RhGe2 in C2/m was studied in ML-DFT-r2SCAN, where its estimated band gap equals 0.00 eV.
Ce3B5C2N9 in Pca21 was studied in ML-DFT-r2SCAN, where its estimated band gap equals 0.00 eV.
Ga2NpF6 in P-3m1 was studied in ML-r2SCAN+rVV10, where its estimated band gap equals 0.79 eV.
Within ML-DFT-r2SCAN, Sc7Al2Te2 in Imm2 is found to have an estimated band gap of 0.00 eV.